crystal, method, remark, electron barrier [eV]
a-Pr0.7Zr0.3O0.66N0.66/InAs, ML-r2SCAN with hybrid band edges, a learned potential made the glass; this method failed a lab check; 4f levels left out, 2.05